Y2Sc3Si4 [P2_1/c] was studied in ML-r²SCAN, where its daylight through a 10 nm film equals 28.4 %. Y3Zn15Ga6Ni4 [Cmmm] was studied in ML-r²SCAN, where its daylight through a 10 nm film equals 18.7 %. Zn8Co5NiTe3S3 [Immm] was studied in ML-r²SCAN, where its daylight through a 10 nm film equals 31.1 %. Nb6MoSn [Pm-3] was studied in ML-r²SCAN, where its daylight through a 10 nm film equals 16.2 %.